Values estimated by a neural network

| Crystal | Symmetry | Theory | η_max of an ideal 0.5 μm thick solar cell (direct transitions only) [%] |
|---|---|---|---|
| Ag2HfSiO5 | Pm, No. 6 | ML-r2SCAN+U shifted to the HSE06 gap | 1.8 |
| K2HfLa4N4H20 | I41/a | ML-r2SCAN shifted to the HSE06 gap | 6.9 |